According to ML-r2SCAN+U, BaCoNbO₅ (barium cobalt niobium oxide) [P1̄, #2] has an effective mass of electrons of 14.1 m0.
According to ML-HSE06 hybrid DFT, a substitutional Sm impurity at the Mg site in MgCaSn₂As₄ (magnesium calcium tin arsenide) [I4̄, #82] (remark: further charges may be stable; 4f levels left out) has a (+/0) defect level above the top of the valence band of 1.26 eV.